Estimated by a model fitted to DFT

Task: estimate the estimated HSE06 result for a defect pair of a Mo dopant on a Ga site and a Be interstitial in wurtzite gallium nitride (P63mc) (remark: shallow levels aren't counted).
Answer: transition level ε(+2/+3) measured down from the CBM 1.92 eV

Q: What does ML-estimated HSE06 give for Ga on C's site next to Ga on C's site in 4H-SiC (P63mc)?
A: The binding energy (Ga(C)^-1 + Ga(C)^-1 ⇌ (Ga(C)-Ga(C))^-2, positive means attraction) is -0.58 eV.

Task: estimate the estimated HSE06 result for In on Mo's site next to Sr on Mo's site in 2H-MoS2 (P63/mmc).
Answer: binding energy (In(Mo)^-1 + Sr(Mo)^0 + h⁺ ⇌ (In(Mo)-Sr(Mo))^0, positive means attraction) 0.88 eV

Q: What does estimated HSE06 give for a defect pair of a Si dopant on a Ce site and a Ta dopant on a Ce site in ceria (CeO2) (Fm-3m)?
A: The binding energy (Si(Ce)^0 + Ta(Ce)^0 ⇌ (Si(Ce)-Ta(Ce))^0, positive means attraction) is 0.34 eV.